Machine-learning estimates, not calculations

formula; method; remark; work of separation [J/m²]
LaCd(100)/HfIr3(111) interface; surrogate r²SCAN+rVV10; -; 3.47
Pm-3m PbTiO3(100) on Fm-3m CeO2(111); surrogate r²SCAN+rVV10; -; 1.14
Pm-3n Nb3Pt(111) on P63/mmc PtSb(10-11); surrogate r²SCAN+rVV10; -; 3.83
LaBi(100)/Pt3Te4(0001) interface; surrogate r²SCAN+rVV10; -; 0.76
RuO2(101)/Mn2Au(001) interface; surrogate r²SCAN+rVV10; -; 3.62
I4/mcm V5Si3(101) on Pmmn Cu3Ge(100); surrogate r²SCAN+rVV10; -; 3.21
Co2FeAl(110)/Hf3AlN(021) interface; surrogate r²SCAN+rVV10; -; 4.15
TaC(100)/Ni(110) interface; surrogate r²SCAN+rVV10; -; 3.05
InP(111)A/Rb2O(111) interface; surrogate r²SCAN+rVV10; -; 0.45
Ti6O(10-10)/TiSi(210) interface; surrogate r²SCAN+rVV10; -; 3.62
P63/mmc WB2(0001) on P63/mmc MoTe2(0001); surrogate r²SCAN+rVV10; this method failed a lab check: work of separation; 1.8
interface between Sb(0001) and HfGeO4(112); surrogate r²SCAN+rVV10; this method failed a lab check: a work of adhesion's change between two substrates; 0.42
P6/mmm YCo5(0001) on I4/mcm Ta2Ni(110); surrogate r²SCAN+rVV10; -; 5.61
Ag2F(01-11)/LiPb(10-11) interface; surrogate r²SCAN+rVV10; -; 2.27
Hf3Si2(111)/CuAl2(101) interface; surrogate r²SCAN+rVV10; -; 3.1
Ti5Si4(100)/Tl(10-11) interface; surrogate r²SCAN+rVV10; -; 1.8